Approximate values from a learned model for possibly hypothetical materials (not first-principles results).

According to ML-r2SCAN, LaY7O12 in P-1 (remark: without LO-TO splitting) has a highest-frequency Γ mode without LO–TO splitting of 595 1/cm.
At the ML-r2SCAN+rVV10 level, TiN(001) on a V2O5(001) substrate (remark: this method failed a lab check) shows a reversible work per unit area to separate the interface into two free surfaces of 1.70 J m-2.
According to ML-r2SCAN+rVV10, tantalum-nickel-phosphorus-hydrogen glass (13 at.% Ta, 10 at.% Ni, 19 at.% P and 58 at.% H, mass density 2.170 g cm⁻³) (remark: a learned potential made the glass) has a Young's modulus E of 106 GPa.
According to ML-r2SCAN, monoclinic Pd3CuSi4 in Pm has a ħω_p (r²SCAN) of 5.22 eV.
At the ML-r2SCAN and r2SCAN+rVV10 level, rhombohedral Rb2PtO2 in R3 shows an ε(0) of 7.8.
At the ML-HSE06 level, FrICl2 in R-3m shows an estimated band gap of 3.36 eV.
According to ML-HSE06, interstitial H (H_i) in tetragonal BaMo4O8(PO4)2 in I-42m (remark: further charges may be stable) has a (0/-1) thermodynamic transition level above the valence band edge of 2.83 eV.
According to ML-HSE06 on a learned potential's paths, Mn vacancy migration in orthorhombic LaMn9Ga8S22 in C222 (ion charge: 1, path: the easiest) has a migration energy ΔEm of 1.00 eV.
According to ML-HSE06, hexagonal TlSnSb in P63mc has an E_form of 0.00 eV/atom.
At the ML-r2SCAN+U and PBEsol+U level, tetragonal HfMn9Zn2Fe2O17 in P4mm shows an ε(0) of 15.2.
According to ML-r2SCAN+rVV10, the Al_Sb–Sb_Al double antisite in tetragonal SbAlAs2 in I-42d (charge: 0) has a formation energy of a pair of neighbouring anti-site defects of 1.06 eV.
According to ML-r2SCAN, Zn4B6O12S in I-43m has an average LTC at 300 K excluding isotope scattering, from r2SCAN Boltzmann transport calculations of 24.6 W/(m K).
At the ML-r2SCAN level, tetragonal CuHg2BSe4 in I-42m shows an estimated band gap of 0.06 eV.
At the ML-r2SCAN+rVV10 level, amorphous Sb55Te26Se19 (remark: a learned potential made the glass) shows a Young's modulus E of 23.7 GPa.
At the ML-r2SCAN+rVV10 level, amorphous Hf24As14Ag62 (remark: a learned potential made the glass) shows a density (d) of 10.68 g/cm3.
At the ML-r2SCAN with HSE06's shift level, Ta-Hf-Ba-O glass (cation ratio Ta:Hf:Ba = 60:27:13) (remark: a learned potential made the glass; this method failed a lab check) shows an estimated Tauc bandgap Eg of 4.86 eV.